Calculated results with some random noise added

Formula & Space group & Case & Theory & Binding energy (positive if they attract) (between neutral defects) [eV] \\
\hline
monoclinic HfO2 & P21/c & interstitial H next to interstitial H & approximate HSE06 & 3.68 \\
elemental silicon & - & carbon–oxygen defect pair ($\mathrm{C_{Si}}$–$\mathrm{O_{i}}$) & approximate HSE06 & 0.19 \\